Estimates, from a fitted model

For each compound: ML-estimated elastic modulus [GPa]; ML-estimated point of fusion [kelvin]; ML-estimated enthalpy of formation ΔH_f [eV atom⁻¹]; ML-estimated modulus of compression [GPa]; ML-estimated θ_D [K]
Se₅Pd₂In₄ 52 1103 -0.59 51 183
Ir₂N₂O 287 1575 -0.03 292 371
Ta₀.₁₁V₀.₈₉C 466 2927 -0.57 292 865
DyHo2NbO7 202 2301 -3.6 148 438
Pd₂CSe 60 966 0.00 91 190
InNTiZr 210 2055 -1.2 158 434
Sc₀.₄₉Yb₁.₅₁Si₂O₇ 195 2128 -3.5 156 522
orthorhombic YbIn₄Cu₀.₃Ni₀.₇ (space group #63) 84 970 -0.37 64 216
PrVRe₄Ni₂O₂₀ 77 1204 -1.9 58 318
dithallium triselenide (Tl₂Se₃) 23.7 645 -0.23 22.2 125
Sr₂LiCdS₂ 65 1335 -1.6 45.4 277
Ti₀.₀₇V₀.₉₃C 446 2799 -0.55 274 919
CuSb 77 805 -0.03 71 241
Ti₀.₇Nb₀.₃C 494 3212 -0.9 260 861
Mn₂GaB₂ 226 1546 -0.35 129 564
EuSbF₅ 47.2 874 -3.2 36.6 247
Ni₃Pb₄ 80 857 -0.01 77 185
Y3.38Nb0.62O6.91 201 2436 -3.7 151 511
H₄HfC₄N 42.8 821 -0.22 26.5 312
Mn₃Co 214 1501 -0.13 123 451
HfZn₅ 146 1242 -0.23 102 314
Pd₀.₈Rh₀.₂ 167 1688 0.03 195 302
Zr4Ge7Co4 (space group I4/mmm) 224 1705 -0.68 151 430
Er₀.₉Tm₀.₁ 69 1666 -0.10 44.6 184
rhombohedral Sm₂Fe₁₇S₃ (space group #166) 162 1559 -0.29 127 359
Li₂Ti₂C₃As 166 1676 -0.57 103 522
NiSb3 (space group Im-3) 104 950 -0.17 87 241
GdCa 32.8 1234 -0.05 23.6 182
hexagonal W₀.₃Os₀.₇ (space group #194) 526 3095 -0.07 376 423
LuTeO₃F 75 1383 -2.7 58 258
sodium erbium tetrafluoride (NaErF₄) 85 1176 -4.0 76 360
Nb₁.₀₂Al₁.₉₈ 230 1999 -0.40 141 521